Machine-learning estimates, not calculations

PrPt2(110)/LaScO3(100) stack / estimated r2SCAN+rVV10 (remark: this method failed a lab check: work of separation) / work per unit area to separate the interface into two free surfaces: 1.8 J m-2
LaP(100)/InOF(101) stack / estimated r2SCAN+rVV10 / work per unit area to separate the interface into two free surfaces: 1.09 J m-2